Machine-learning estimates, not calculations

At the surrogate HSE06 level, the N_Si-O_C pair in 3C-SiC (remark: shallow levels aren't counted) shows a ε(+3/+1) referenced to the valence band edge of 0.42 eV.
According to ML-estimated HSE06, Sn substituting for Al and the Sn_Al substitutional defect side by side in α-Al2O3 (remark: shallow levels aren't counted) has a (+2/0) level measured from the valence band maximum of 5.11 eV.
According to surrogate HSE06, the Na_Ga-V_P pair in zinc-blende GaP in F-43m (remark: shallow levels aren't counted) has a transition level above valence band (+1/-1) of 0.72 eV.
According to surrogate HSE06, Ni replacing a Sr atom beside a Lu atom occupying a Ti site in tetragonal SrTiO3 (remark: shallow levels aren't counted) has a -2/-3 thermodynamic level (from VBM) of 3.21 eV.
At the surrogate HSE06 level, substitutional Mg on the Zn sublattice paired with interstitial Mn in wurtzite ZnO in P63mc (remark: shallow levels aren't counted) shows a E(+2/+1) − E_VBM of 1.61 eV.
According to estimated HSE06, the F_N-Mn_i pair in wurtzite GaN (remark: shallow levels aren't counted) has a thermodynamic charge transition level (+1/0) from the valence band of 2.51 eV.
At the surrogate HSE06 level, Ga replacing an O atom paired with a Na_i interstitial in alpha-quartz SiO2 (remark: shallow levels aren't counted) shows a location of ε(+4/+3) above the valence band edge of 0.83 eV.
At the surrogate HSE06 level, a complex of a C_Zr substitution and substitutional Si on the Hf sublattice in Hf0.5Zr0.5O2 in hafnia's polar orthorhombic form, with Hf and Zr in alternate (001) planes (remark: shallow levels aren't counted) shows a -5/-6 ionization level above the VBM of 5.47 eV.
At the estimated HSE06 level, La on Si's site next to a vacancy of Zr in zircon, ZrSiO4 (remark: shallow levels aren't counted) shows a ε(-1/-2) above the valence band maximum of 1.96 eV.
According to ML-HSE06, Y substituting for Hf adjacent to the Nb-on-Hf substitution in HfSiO4 in I41/amd (remark: shallow levels aren't counted) has a 0/-1 level relative to the VBM of 4.06 eV.
According to surrogate HSE06, a complex of a Ba_Zr substitution and yttrium substituting for zirconium in monoclinic ZrO2 (remark: shallow levels aren't counted) has a transition level above valence band (0/-1) of 0.82 eV.
According to estimated HSE06, Fe on B's site next to Si on B's site in zinc-blende BAs (remark: shallow levels aren't counted) has a +2/0 thermodynamic level (from VBM) of 0.3 eV.